Machine-learning estimates, not calculations

surrogate r²SCAN+rVV10 predicts that tetragonal CuAu(110)/orthorhombic Fe3C(010) has a work of separation of 3.43 J/m².